Approximate values from a learned model for possibly hypothetical materials (not first-principles results):

ML-r²SCAN predicts that Ti4Hf3N [Pm-3m] has a vibrational free energy (50 K) of 37.1 meV/atom.

ML-r²SCAN predicts that Ba3Ga2InSi [#44] has a reflectance (450 nm) of 45.0 %.

ML-r²SCAN predicts that NaYIrH6 [#10] (remark: probably metallic, and in good metals electrons carry most of the heat) has a minimum lattice thermal conductivity of 1.08 W/(m K).

ML-r²SCAN predicts that Ni5Ga2Sn5 [C2/m] has a states at Fermi level with spin-orbit coupling of 0.401 per eV per atom.